Estimates for ideal, clean interfaces

[surrogate r²SCAN+rVV10] cubic Ta3Al2C (100) on top of tetragonal Pd4S (001): work of separation per unit area = 4.97 J/m²
[surrogate r²SCAN+rVV10] fcc Ac (111) on top of CaFe2O4-type SrY2O4 (100) (remark: this method failed a lab check: work of separation): work of separation per unit area = 1.22 J/m²
[surrogate r²SCAN+rVV10] cementite-type Cr3C (011) on top of cubic TiIr3 (110): work of separation per unit area = 5.71 J/m²
[surrogate r²SCAN+rVV10] fcc Au (100) on top of hexagonal LaGa2 (0001): work of separation per unit area = 2.96 J/m²
[surrogate r²SCAN+rVV10] 413 MAX phase AlTi4N3 (0001) on top of monoclinic HfZrO4 (102) [ferroelectric hafnia (210)] (remark: this method failed a lab check: work of separation): work of separation per unit area = 2.43 J/m²
[surrogate r²SCAN+rVV10] Ir (001) on a Ti2N (110) (anti-rutile type) substrate (remark: this method has passed no lab check, and failed one on pairs that react): interface separation energy = 5.18 J/m²
[surrogate r²SCAN+rVV10] bcc W (110) on top of hexagonal SrPd5 (0001): work of separation per unit area = 5.06 J/m²
[surrogate r²SCAN+rVV10] tetragonal Sr2Nb5O9 (001) on top of cubic Ag2O (100) (remark: this method failed a lab check: work of separation): work of separation per unit area = 2.56 J/m²
[surrogate r²SCAN+rVV10] cubic GaP (111)B on top of hexagonal PbI2 (0001): work of separation per unit area = 0.21 J/m²
[surrogate r²SCAN+rVV10] P63/mmc Ti2GaN(0001) on Pnma Ba3GeO(010) (remark: this method failed a lab check: work of separation): work of separation per unit area = 1.65 J/m²
[surrogate r²SCAN+rVV10] tetragonal BaCu2O2 (101) on top of tetragonal TlInSe2 (211): work of separation per unit area = 1 J/m²
[surrogate r²SCAN+rVV10] Hf(0001) on HfC(110) (rock salt structure) (remark: this method has passed no lab check, and failed one on pairs that react): interface separation energy = 4.74 J/m²
[surrogate r²SCAN+rVV10] R-3m AgScO2(01-12) on P42/mnm SnO2(100): work of separation per unit area = 1.26 J/m²
[surrogate r²SCAN+rVV10] tetragonal NbAs (001) on top of tetragonal SrGa4 (103): work of separation per unit area = 2.54 J/m²
[surrogate r²SCAN+rVV10] cubic CoGa (110) on top of orthorhombic LaYO3 (001) (remark: this method failed a lab check: work of separation): work of separation per unit area = 1.21 J/m²
[surrogate r²SCAN+rVV10] tetragonal TaO2 (110) on top of cubic SrF2 (110) (remark: this method failed a lab check: work of separation): work of separation per unit area = 1.06 J/m²